ML estimates for real and hypothetical materials (not calculations)

P-3m1 SnSe2(0001) on R-3m Al4C3(0001), fit 2 | ML-r2SCAN+rVV10 with HSE06 band edges | valence band lineup (SnSe₂ measured from Al₄C₃) -0.57 eV